Approximate values from a learned model for possibly hypothetical materials:

Calculations on amorphous tungsten-hafnium-nitrogen (83 at.% W, 9 at.% Hf and 8 at.% N) with ML-DFT-r2SCAN (remark: a learned potential made the glass; the modulus is about 15% above a fully relaxed glass's) yield a Young's modulus of 214 GPa.
With ML-DFT-r2SCAN, we obtain for amorphous iron-silicon-boron-phosphorus (63 at.% Fe, 16 at.% Si, 8 at.% B and 13 at.% P) (remark: a learned potential made the glass; the modulus is about 15% above a fully relaxed glass's) a Young's modulus of 163 GPa.
Calculations on amorphous tungsten-silicon-nitrogen (51 at.% W, 17 at.% Si and 32 at.% N) with ML-DFT-r2SCAN (remark: a learned potential made the glass; the modulus is about 15% above a fully relaxed glass's) yield a Young's modulus of 211 GPa.
Calculations on amorphous Si32.4Al2.4O58.7N6.5 with ML-r2SCAN+rVV10 (remark: a learned potential made the glass) yield a Young's modulus of 86 GPa.
Calculations on amorphous germanium-tellurium-selenium (21 at.% Ge, 52 at.% Te and 27 at.% Se) with ML-r2SCAN+rVV10 (remark: a learned potential made the glass) yield a Young's modulus of 17.3 GPa.
With ML-r2SCAN+rVV10, we obtain for amorphous Zr19.8B16.3Al2.7O47.1N14.1 (remark: a learned potential made the glass) a Young's modulus of 117 GPa.
With ML-DFT-r2SCAN, we obtain for amorphous zirconium-niobium-silicon-boron (37 at.% Zr, 11 at.% Nb, 35 at.% Si and 17 at.% B) (remark: a learned potential made the glass; the modulus is about 15% above a fully relaxed glass's) a Young's modulus of 163 GPa.
With ML-r2SCAN+rVV10, we obtain for amorphous Si30.7Y6.1Al4.1O23.6N35.4 (remark: a learned potential made the glass) a Young's modulus of 166 GPa.
With ML-r2SCAN+rVV10, we obtain for amorphous niobium-carbon-nitrogen-hydrogen (63 at.% Nb, 12 at.% C, 5 at.% N and 20 at.% H, 2.010 g/cc) (remark: a learned potential made the glass) a Young's modulus of 158 GPa.
With ML-r2SCAN+rVV10, we obtain for amorphous Sb19Se51Te30 (remark: a learned potential made the glass) a Young's modulus of 18.7 GPa.
Calculations on amorphous zirconium-cobalt-hafnium-boron (41 at.% Zr, 27 at.% Co, 8 at.% Hf and 24 at.% B) with ML-DFT-r2SCAN (remark: a learned potential made the glass; the modulus is about 15% above a fully relaxed glass's) yield a Young's modulus of 120 GPa.
With ML-r2SCAN+rVV10, we obtain for amorphous Ge49As25Se17Te9 (remark: a learned potential made the glass) a Young's modulus of 40.9 GPa.